Estimates, from a fitted model

For each compound: ML-estimated melting temperature [K]; ML-estimated formation energy [eV atom⁻¹]
PtNb$_{2}$O$_{6}$Cl$_{2}$, 1147, -1.95
IrLuC$_{2}$, 2099, -0.44
As$_{6}$Pd$_{19}$W$_{2}$, 1331, -0.34
Mg$_{5}$SeO$_{4}$, 2368, -2.76
Cs6BaNa4Sb4, 882, -0.62
Al2CuBr8, 472, -1.12
Tl$_{2}$Zr$_{6}$Tb$_{8}$S$_{25}$, 1624, -1.98
TbRb$_{3}$H$_{6}$, 885, -0.40
Al2GeS4, 1150, -1.02
AuPb, 723, -0.11
RhBr$_{3}$, 730, -0.59
Ag$_{2}$FeZrSe$_{4}$, 1129, -0.69
TiKSeN, 1355, -1.35
PdCr$_{3}$Cl$_{11}$, 668, -1.25
TePd3, 1205, -0.31
As$_{4}$In$_{4}$TeZn (R3m, no. 160), 1205, -0.33
AlIr$_{8}$, 2420, -0.22
Ge$_{3}$Pt, 952, -0.24
Ni$_{3}$Sb$_{2}$, 1309, -0.28
Na$_{2.55}$Li$_{0.45}$Sb, 1052, -0.57
BeP, 1587, -0.44
RuIn$_{2}$, 1379, -0.15
HgCa$_{2}$Cl$_{6}$, 803, -2.07
ClO, 157, -0.15